Estimates, from a fitted model

CuBr5N6O [P42/n, no. 86] | ML-estimated lattice parameter a | 13.8 Å
Does anyone have the ML-estimated lattice constant a of MgAgP (P-62m, no. 189) handy?
It's 5.908 Å.
HMnFe4O8 (F-43m, no. 216) / ML-estimated cell parameter a / 8.08 Å